Predictions of a model fitted to DFT for real and hypothetical materials (not simulated directly):

We ran ML-DFT-r2SCAN on the (211) surface of Li2AuSiO4 (space group P4/mbm) (from the bulk band edges) and found that its valence band maximum below the vacuum level is 5.9 eV.

When In0.25Al0.75P/In0.375Al0.625As0.8125P0.1875 on GaAs(001) is calculated with ML-HSE06 + SOC (remark: this method failed a lab check), the hole barrier from In₀.₂₅Al₀.₇₅P into In₀.₃₇₅Al₀.₆₂₅As₀.₈₁₂₅P₀.₁₈₇₅ is -0.5 eV.

When amorphous hafnium aluminum yttrium oxide (Hf₀.₆₆Al₀.₂₆Y₀.₀₈O₁.₈₃) is calculated with ML-r²SCAN with HSE06's shift (remark: a learned potential made the glass; this method failed a lab check), the predicted Tauc gap is 5.6 eV.

We ran ML-DFT-r2SCAN on a neutral Co vacancy defect in CaTi₂Ga₃Co₂Rh₃ (space group F4̄3m) (Co-rich limit) and found that its defect formation enthalpy ΔH_f is 0.2 eV.

When the ZnSeTe (Te fraction 0.125)–Ge heterointerface on In₀.₀₃Al₀.₉₇P(110) is calculated with ML-HSE06 + SOC (remark: this method failed a lab check), the hole barrier from ZnSe₀.₈₇₅Te₀.₁₂₅ into Ge is -1.3 eV.

When a Se vacancy defect in BaZnSe₂O₇ (space group Ama2) (at the allowed chemical potentials that minimize its formation energy) is calculated with ML-r²SCAN with HSE06 band edges (remark: further charges may be stable), the formation energy for E_F in the middle of the band gap is 4.2 eV.

When Zr₆As₂O (space group C2/m) is calculated with ML-DFT-r2SCAN (remark: without LO-TO splitting), the highest-frequency Γ mode without LO–TO splitting is 383 1/cm.

When I4/mcm Fe2B(001) on C2/m BaBiO3(010) is calculated with ML-r²SCAN+rVV10 with HSE06 band edges (remark: this method failed a lab check), the Φ_Bn is -0.2 eV.

We ran ML-DFT-HSE06 on Ca2CoNb2O8 (space group Pban) and found that its predicted bandgap energy is 3.9 eV.

When the KTa₀.₂₅Nb₀.₇₅O₃–La₀.₅Bi₀.₅ScO₃ heterointerface on SrTiO₃(001) is calculated with an ML model of a dielectric-dependent hybrid + SOC (remark: this method failed a lab check), the hole barrier from KTa₀.₂₅Nb₀.₇₅O₃ into La₀.₅Bi₀.₅ScO₃ is -1.1 eV.

When Sr₆In₂B₄O₁₅ (space group Cc) is calculated with ML-DFT-r2SCAN, the r2SCAN-calculated ε_inf is 3.2.

When the (210) surface of LiNiSbO4 (space group Pnma) is calculated with ML-r²SCAN+U, the valence band maximum below the vacuum level is 6.3 eV.